A fitted model's guesses for possibly hypothetical materials:

Compound & Symmetry & Case & Theory & Remark & Result \\
\hline
potassium yttrium hafnium nitride (KYHf2N4) & R-3m & - & ML-r2SCAN+rVV10 & - & B_0 147 GPa \\
amorphous 65.3ZnO·20.7GeO2·10.4WO3·3.6Ga2O3 & - & - & ML-r2SCAN+rVV10 & a learned potential made the glass & modulus of elasticity in tension 79 GPa \\
O12Pd4Se3Te & P21/m & - & ML-HSEsol & - & heat of formation -0.69 eV atom⁻¹ \\
Si0.59375Ge0.28125Sn0.125/Ge0.28125Si0.71875 heterostructure (substrate: Si0.25Ge0.75(001)) & - & - & ML-HSE06 with spin–orbit coupling & this method failed a lab check & VBM of Si0.59375Ge0.28125Sn0.125 relative to Si0.71875Ge0.28125 0.19 eV \\
CaTiZn intermetallic & Pnma & (101)-oriented surface & ML-RPBE & - & N adsorption energy (RPBE) -2.05 eV \\
silicon (110)–ZrIr3 interface, with interfacial S & - & - & ML-DFT-r2SCAN & - & energy per unit interface area -0.43 J/m2 \\
amorphous 54La2O3·27In2O3·19B2O3 & - & - & ML-r2SCAN+rVV10 & a learned potential made the glass & material density 5.97 g/cm^3 \\
indium phosphide (110)–Hf5Sn3 interface & - & - & ML-r2SCAN with HSE06 band edges & this method failed a lab check & n-type Schottky barrier height 0.30 eV \\
ScPd4 intermetallic & I4/m & neutral Pd monovacancy, Pd-rich & ML-DFT-r2SCAN & - & energy of formation 1.35 eV \\
Sc2SiBSe & P-6m2 & - & ML-DFT-r2SCAN & - & heat of formation -1.13 eV atom⁻¹ \\
diamond (100)–Ca3Au interface & - & - & ML-r2SCAN with HSE06 band edges & this method failed a lab check & n-type Schottky barrier height 4.35 eV \\
chromium aluminum silicide (Cr3Al2Si4) & Fdd2 & (100)-oriented surface & ML-DFT-r2SCAN & - & surface formation energy 1.76 J/m2 \\
BL TiSiS4 & - & - & ML-r2SCAN+rVV10 & this method failed a lab check & work of separation W_sep 0.273 J/m2 \\
Cm ScAl3N4(010) [wurtzite (11-20)] on Fd-3m Si(110) & - & - & ML-r2SCAN+rVV10 with HSE06 band edges & - & VBM of ScAl3N4 relative to Si -2.67 eV \\
Al0.9375In0.0625N/In0.1875Al0.25Ga0.5625N heterostructure (substrate: GaN(10−10)) & - & - & ML-HSE06 with spin–orbit coupling & this method failed a lab check & VBM of In0.0625Al0.9375N relative to In0.1875Al0.25Ga0.5625N -0.53 eV \\
amorphous 75.1TiO2·11.6HfO2·5.8Nb2O5·7.4SiO2 & - & - & ML-r2SCAN+rVV10 & a learned potential made the glass & per-atom formation energy -3.27 eV atom⁻¹ \\
trigonal samarium oxysulfide (01-11)/zinc-blende beryllium telluride (110) & - & - & ML-r2SCAN+rVV10 with HSE06 band edges & 4f levels left out & VBM of Sm2O2S relative to BeTe -1.80 eV \\
copper (111) bonded to Sr-terminated orthorhombic perovskite-structured strontium hafnate (010) & - & - & ML-r2SCAN+rVV10 with HSE06 band edges & - & n-type Schottky barrier height 2.67 eV \\
cesium uranate & I4/mmm & - & ML-r2SCAN+rVV10 & - & B_0 53 GPa \\
CsYMgCl6 & P312 & - & ML-r2SCAN+rVV10 & - & estimated bandgap 5.77 eV \\
In0.1875Al0.125Ga0.6875As0.5P0.5/Al0.3125Ga0.6875As0.6875P0.3125 heterostructure (substrate: AlAs(001)) & - & - & ML-HSE06 with spin–orbit coupling & this method failed a lab check & CBM of Al0.3125Ga0.6875As0.6875P0.3125 relative to In0.1875Al0.125Ga0.6875As0.5P0.5 0.10 eV \\
yttrium indium fluoride (YInF6) & P1 & - & ML-DFT-r2SCAN & - & hole effective mass m_h* 9.5 m0 \\
zinc silver gold fluoride (Zn28Ag2AuF) & Amm2 & - & ML-DFT-r2SCAN & - & estimated bandgap 0.00 eV \\
ordered Ba0.5Sr0.5Cl2 (001) surface & P21/m & - & ML-r2SCAN+rVV10 & - & ionisation energy 6.91 eV \\